Machine-learning estimates, not calculations

zinc-blende GaAs, 1NN complex of Se substituting for As with a single Be interstitial by ML-estimated HSE06 -> E_B (neutral) 0.3 eV
α-Al2O3, extra F atom between lattice sites with Mn occupying one Al site as its nearest neighbour by ML-HSE06 -> binding energy associated with Mn_Al(-1) + F_i(-1) → Mn_Al–F_i(-2) -0.16 eV
bulk 2H-WSe2, nearest-neighbor pair of cadmium substituting for tungsten and cadmium at a tungsten site by ML-HSE06 (remark: shallow levels aren't counted) -> E(-1/-2) − E_VBM 0.77 eV
rhombohedral LaAlO3 [R-3c], 1NN complex of a single K interstitial with a single S atom replacing O by surrogate HSE06 -> binding energy of the +1 complex 0.14 eV